At the ML-DFT-r2SCAN level, a (110) slab of Sc2V3O8 (space group Cmc21, #36) (from the bulk band edges) shows an E_vac − E_CBM of 3.76 eV.
According to ML-DFT-r2SCAN, a (01-12) slab of Cu4SiP10 (space group R3m, #160) (from the bulk band edges) has an E_vac − E_CBM of 4.70 eV.
At the ML-DFT-HSE06 level, a (10-12) slab of MgBiRuO6 (space group P-31c, #163) (from the bulk band edges) shows an E_vac − E_CBM of 5.86 eV.
According to ML-r2SCAN+rVV10, a (001) slab of BaBi2S4 (space group Cmcm, #63) (from the bulk band edges) has an E_vac − E_CBM of 4.02 eV.
According to ML-r2SCAN+rVV10, a (001) slab of BiTeS (space group C2/m, #12) (from the bulk band edges) has an E_vac − E_CBM of 4.32 eV.
At the ML-DFT-r2SCAN level, a (010) slab of YbFO (space group Pnma, #62) (from the bulk band edges) shows an E_vac − E_CBM of 4.84 eV.
According to ML-DFT-r2SCAN, a (101) slab of melilite-type Ca2BeSi2O7 (from the bulk band edges) has an E_vac − E_CBM of 1.21 eV.
According to ML-DFT-r2SCAN, the (001) surface of Ba(OH)2 (space group Pnma) (from the bulk band edges) has an E_vac − E_CBM of 0.29 eV.
At the ML-DFT-HSE06 level, a (100) slab of CsTlO (space group C2/m, #12) (from the bulk band edges) shows an E_vac − E_CBM of 1.64 eV.
At the ML-DFT-r2SCAN level, a (310) slab of Sr2BiGaTe6 (space group I4/m, #87) (from the bulk band edges) shows an E_vac − E_CBM of 4.24 eV.
At the ML-r2SCAN+U level, the (110) surface of Bi3WO7 (space group C2221) (from the bulk band edges) shows an E_vac − E_CBM of 3.48 eV.
At the ML-DFT-HSE06 level, the (100) surface of Na3GeTe3 (space group P21/c) (from the bulk band edges) shows an E_vac − E_CBM of 2.69 eV.